Estimated by a model fitted to DFT

crystal  theory  remark  result
LiF(100) (Fm-3m)/TaRuSb(110) (F-43m) junction  estimated r2SCAN+rVV10  -  work of separation (WoS) 0.52 J m-2
Au(111)/N-terminated δ-MoN-type MoN(11−20) stack  estimated r2SCAN+rVV10  this method has passed no lab check, and failed one on pairs that react  interfacial cleavage energy 0.79 J m-2